These calculated values have been blurred a little, so none is exact.

At the approximate r2SCAN meta-GGA level, the energy at the top of the highest solute-atom jump for vacancy-assisted diffusion of substitutional chromium on tantalum sites in elemental tantalum (Ta) (No. 229, bcc) is about 0.66 eV.
For vacancy-assisted diffusion of substitutional germanium on tungsten sites in wolfram (W) (No. 229, bcc), approximate r2SCAN meta-GGA gives the energy at the top of the highest solute-atom jump as about 0.1 eV.
The approximate HSE06 hybrid DFT number for the energy at the top of the highest solute-atom jump of vacancy-assisted diffusion of substitutional aluminum on gallium sites in gallium monophosphide (GaP) (No. 216, zinc-blende, charge state -3) is about 1.69 eV.
In the case of vacancy-assisted diffusion of substitutional yttrium on gallium sites in gallium sesquioxide (Ga₂O₃) (No. 12, β-phase, charge state -3) (remark: r2SCAN's barrier changed by +0.34 eV from the smaller supercell to the larger, so it may not be converged in the cell's size; In r2SCAN a form with the empty site further from the guest, or the host further rearranged, lies up to 0.2 eV below the lowest compact form), the energy at the top of the highest solute-atom jump from approximate r2SCAN meta-GGA is about 0.86 eV.
In the case of vacancy-assisted diffusion of substitutional tungsten on titanium sites in titanium (Ti) (No. 194, hcp), the energy at the top of the highest solute-atom jump from approximate r2SCAN meta-GGA is about 0.4 eV.
The approximate r2SCAN meta-GGA functional places the energy at the top of the highest solute-atom jump for vacancy-assisted diffusion of substitutional sulfur on oxygen sites in aluminum(III) oxide (Al₂O₃) (No. 12, θ-phase, charge state +2) at about 1.6 eV.
Note that the approximate r2SCAN meta-GGA energy at the top of the highest solute-atom jump for Sn migration by the vacancy mechanism in BAs (F-43m, zinc-blende, on B's site, paired with a vacancy of B, charge -2) (remark: The r2SCAN search in 216 sites also met a path whose top is at only about 3.6 eV) is 0.87 eV.
If approximate r2SCAN meta-GGA is used for vacancy-assisted diffusion of substitutional sulfur on phosphorus sites in gallium monophosphide (GaP) (No. 216, zinc-blende, charge state +2) (remark: The guest and the vacancy have formal charges of one sign, so they may repel, and be kept together only by the definition), the resulting energy at the top of the highest solute-atom jump is about 2.5 eV.
The approximate HSE06 hybrid DFT data give the energy at the top of the highest solute-atom jump for vacancy-assisted diffusion of substitutional zinc on beryllium sites in beryllium monoxide (BeO) (No. 186, wurtzite, charge state -2) as about 0.54 eV.
We consider vacancy-assisted diffusion of substitutional gallium on zinc sites in zinc monosulfide (ZnS) (No. 216, zinc-blende, charge state -1), for which the approximate r2SCAN meta-GGA energy at the top of the highest solute-atom jump is about 1.7 eV.
